Properties predicted by machine learning for known or invented materials (not simulated directly):

ML-r2SCAN+rVV10 with HSE06 band edges run on I4/mmm Hf3Te2(001) contact on Cmce BaB2Se6(001) (remark: this method failed a lab check) finished: n-SBH = 0.97 eV
ML-r2SCAN+rVV10 with HSE06 band edges run on Fd-3m HfMo2(110) contact on Cc Cu2SiSe3(010) (remark: this method failed a lab check) finished: n-SBH = 0.55 eV